Crystal & Space group & Method & Mean phonon frequency [cm-1] \\
\hline
cubic Ba$_{6}$HfO$_{8}$ & Fm$\bar{3}$m, No. 225 & ML-r2SCAN meta-GGA & 210 \\
B$_3$KO$_9$Zn$_4$ & P2/c & ML-r2SCAN meta-GGA & 474 \\
CaAgScS3 & P-1 & ML-r2SCAN meta-GGA & 182 \\
LaVO4 & P21/c & ML-r2SCAN meta-GGA & 366 \\